{"formula": "Na3AsSb2Se6", "sg": "P-1", "case": "(001) slab", "xc": "ML-r2SCAN meta-GGA", "ionization potential [eV]": 5.26}
{"formula": "InP/In0.8125Al0.0625Ga0.125As heterostructure, pseudomorphic on InP0.8125Sb0.1875(001)", "xc": "ML-HSE06 with spin–orbit coupling", "remark": "this method failed a lab check", "electron barrier from the first layer into the second [eV]": -0.38}
{"formula": "MnGa2S4 (manganese thiogallate)", "sg": "Pm", "case": "(101) slab, from the bulk band edges", "xc": "ML-r2SCAN+rVV10", "ionization potential [eV]": 5.89}
{"formula": "K8Pb2S3O3", "sg": "P21", "xc": "ML-r2SCAN+rVV10", "hole mass [m_e]": 6.7}